Q: What does ML-r2SCAN with hybrid band edges give for a-Mg2Al2O5/GaN (remark: a learned potential made the glass; this method failed a lab check)?
A: The CBO (barrier for electrons) is 1.8 eV.

Task: estimate the ML-r2SCAN with hybrid band edges result for amorphous Si0.8Nd0.2O1.9 on Ge (remark: a learned potential made the glass; this method failed a lab check; 4f levels left out).
Answer: CBO (barrier for electrons) 3.9 eV